Rough figures, taken from calculations and perturbed at random.

Entry for SnS on ZrNBr (remark: this method failed a lab check: barrier for holes): approximate r2SCAN+rVV10 with HSE06 band edges valence-band offset (ZrNBr minus SnS) = -2.13 eV.
The ΔE_seg (bulk Si → interface) for Al in place of Ge or Si at the interface of Ge on Si(111) (1.95×10¹⁴ per cm²), according to approximate r²SCAN, is about -0.57 eV.
Checked the approximate r2SCAN+rVV10 W_sep for Hf(0001) on CaF2(110) (fluorite structure) (remark: this method failed a lab check: a work of adhesion's change between two substrates) and got about 0.64 J m⁻².
[approximate r²SCAN] The E_seg (relative to bulk Si0.75Ge0.25) for substitutional Be on Ge or Si sites at the Si0.75Ge0.25/Si(110) interface (0.6·10¹⁴ at./cm²) (remark: the alloy is an ordered stand-in) is 0.1 eV.
In this work, the energy of the lowest-lying structure found with net charge -2 and pair distance 3.96 Å, referenced to the closest pair for a nearest-neighbor N_O–N_O pair in α-alumina at the approximate r²SCAN level is about -0.09 eV.
For the Ru (10-15) GB co-doped with C (interstitial positions 1 and 3) and O (small-volume substitutional position), the approximate r2SCAN (Ansatz, on a learned potential's structure, grain ang: 15, mesh ang: 48, relaxed ang: 10) segregation energy normalized by the number of defects is -1.65 eV.
The table lists the approximate r²SCAN segregation energy normalized by the number of defects for a Σ9(114) grain boundary in Mo with O in hole 1 and O in hole 3 as -3.02 eV.
The approximate r2SCAN+rVV10 with HSE06 band edges value of the valence-band offset (MoSe2 minus GaAs) for MoSe2 (0001) (P63/mmc) on GaAs (110) (F-43m) is -0.37 eV.
Approximate HSE predicts the metastable (0/-) charge transition level below the CBM for a nearest-neighbor Cl_O–Ca_Zr pair in monoclinic zirconia (P21/c) to be about 4.1 eV.
The solute energy within AlAs referenced to that within GaAs obtained with approximate HSE for C in place of As at the interface of AlAs on GaAs(001) (1.56×10¹⁴ per cm²) is -0.35 eV.
